# Properties predicted by machine learning for known or invented materials (not first-principles results)

Compound & Space group & System & Method & Remark & Result \\
\hline
NaSn3SbSe5 & R3m & - & ML-r2SCAN+rVV10 & - & CBM effective mass 0.230 mₑ \\
Pd3Ag5 & R-3m & - & ML-r2SCAN & - & ΔEf -0.07 eV atom⁻¹ \\
Fr3PuV2Se6 & C2/m & - & ML-r2SCAN & - & estimated band gap 0.04 eV \\
LiP2Se & Pbca & N_Se defect & ML-r2SCAN+rVV10 with HSE06 band edges & further charges may be stable & (0/-1) charge transition level above the VBM 0.60 eV \\
Sc5O2 & Cc & - & ML-r2SCAN & - & elastic shear modulus 48.5 GPa \\
LiYCd2Te4 & P3m1 & - & ML-r2SCAN, averaged at 300 K, over all directions & - & average effective mass of holes 0.65 mₑ \\
Co(0001)/ScPO4(100) (zircon structure) & - & - & ML-r2SCAN+rVV10 with HSE06 band edges & - & Schottky barrier Φn 2.21 eV \\
Zn0.375Cd0.625Se/In0.625Al0.125Ga0.25As on InP(001) & - & - & ML-HSE06 with spin–orbit coupling & this method failed a lab check & CBO (In0.625Al0.125Ga0.25As − Zn0.375Cd0.625Se) -0.09 eV \\
melt-quenched amorphous Al–Hf–Ba–O–N (25.4 at.% Al, 11.1 at.% Hf, 8 at.% Ba, 30 at.% O and 25.5 at.% N) & - & - & ML-r2SCAN with HSE06's shift & a learned potential made the glass; this method failed a lab check & estimated Tauc optical gap 3.73 eV \\
InZrSbO6(100) surface & P-1 & - & ML-r2SCAN+U+rVV10 & - & IP 7.50 eV \\
MnPt2Rh & I4/mmm & - & ML-r2SCAN & - & elastic shear modulus 102 GPa \\
ZnSiAsP & Cc & V_Zn^× defect, at the Zn-rich extreme & ML-r2SCAN & - & formation enthalpy 2.99 eV \\